Estimated by a model fitted to DFT

- C2/m Y2Si2O7(010) on P-62m CaP(10-10): estimated r²SCAN+rVV10 work per unit area to separate the interface into two free surfaces 1.24 J/m^2
- pyrite-type palladium diarsenide (110) on a silica(100) [P4₁2₁2] substrate: estimated r²SCAN+rVV10 (remark: this method failed a lab check: work of separation) work per unit area to separate the interface into two free surfaces 1.45 J/m^2
- Sr(111) on LaInO3(010) (orthorhombic perovskite structure): estimated r²SCAN+rVV10 (remark: this method failed a lab check: a work of adhesion's change between two substrates) reversible work per unit area to separate the interface into two free surfaces 3.12 J/m^2
- trigonal thulium oxysulfide (0001) on a trigonal calcium magnesium nitride (0001) substrate: estimated r²SCAN+rVV10 work per unit area to separate the interface into two free surfaces 1.91 J/m^2
- C2/m TaAs2(10-1) on P63mc CdS(10-10): estimated r²SCAN+rVV10 (remark: this method failed a lab check: work of separation) work per unit area to separate the interface into two free surfaces 0.6 J/m^2
- cubic neodymium monoselenide (100) on a hexagonal SrP(101̄0) substrate: estimated r²SCAN+rVV10 (remark: this method failed a lab check: work of separation) work per unit area to separate the interface into two free surfaces 1.11 J/m^2
- zinc-blende silver iodide (110) on a cubic gallium phosphide (110) substrate: estimated r²SCAN+rVV10 work per unit area to separate the interface into two free surfaces 0.63 J/m^2
- tetragonal AgLaOS(001) on a zircon-type zirconium silicate (110) substrate: estimated r²SCAN+rVV10 work per unit area to separate the interface into two free surfaces 0.57 J/m^2
- cubic LaPb₃(100) on an orthorhombic palladium monosilicide (101) substrate: estimated r²SCAN+rVV10 work per unit area to separate the interface into two free surfaces 1.96 J/m^2
- hexagonal ruthenium(101̄1) on a cubic Laves phase YNi₂(111) substrate: estimated r²SCAN+rVV10 work per unit area to separate the interface into two free surfaces 3.99 J/m^2
- P6/mmm YSi2(10-10) on Fm-3m DyH2(110): estimated r²SCAN+rVV10 work per unit area to separate the interface into two free surfaces 1.38 J/m^2
- L21 Co₂MnSn(100) on a tetragonal cadmium tin phosphide (110) substrate: estimated r²SCAN+rVV10 (remark: this method failed a lab check: work of separation) work per unit area to separate the interface into two free surfaces 2.79 J/m^2
- α-Ga(111) on a fluorite-type dysprosium dihydride (110) substrate: estimated r²SCAN+rVV10 work per unit area to separate the interface into two free surfaces 1.52 J/m^2
- FeB-type titanium monoboride (001) on a face-centered cubic palladium(100) substrate: estimated r²SCAN+rVV10 work per unit area to separate the interface into two free surfaces 4.88 J/m^2
- F-43m ZnS(110) on P2/c YTaO4(010): estimated r²SCAN+rVV10 work per unit area to separate the interface into two free surfaces 0.57 J/m^2
- P213 RhSi(110) on P63/mmc Na3Sb(0001): estimated r²SCAN+rVV10 (remark: this method failed a lab check: work of separation) work per unit area to separate the interface into two free surfaces 0.97 J/m^2
- tetragonal ditantalum boride (001) on a tetragonal Hf₃Ge₂(100) substrate: estimated r²SCAN+rVV10 work per unit area to separate the interface into two free surfaces 3.83 J/m^2
- cubic Laves phase YPt₂(110) on a hexagonal Ru₇B₃(112̄0) substrate: estimated r²SCAN+rVV10 work per unit area to separate the interface into two free surfaces 3.88 J/m^2
- face-centered cubic rhodium(100) on a WC-type zirconium monotelluride (101̄0) substrate: estimated r²SCAN+rVV10 work per unit area to separate the interface into two free surfaces 2.51 J/m^2
- B1 magnesium oxide (100) on an orthorhombic SrN₆(001) substrate: estimated r²SCAN+rVV10 work per unit area to separate the interface into two free surfaces 0.49 J/m^2
- cubic ScPdSb(110) on a stannite-type Cu₂CdSnTe₄(101) substrate: estimated r²SCAN+rVV10 work per unit area to separate the interface into two free surfaces 1.44 J/m^2
- Pm-3m LaSn3(100) on Fd-3m MgIn2S4(100): estimated r²SCAN+rVV10 (remark: this method failed a lab check: work of separation) work per unit area to separate the interface into two free surfaces 1.33 J/m^2
- cubic SrMg(110) on a tetragonal magnesium hydride (110) substrate: estimated r²SCAN+rVV10 (remark: this method failed a lab check: work of separation) work per unit area to separate the interface into two free surfaces 0.83 J/m^2
- Pnma NiSi(011) on P4/nmm Ba2OTe(001): estimated r²SCAN+rVV10 (remark: this method failed a lab check: work of separation) work per unit area to separate the interface into two free surfaces 0.92 J/m^2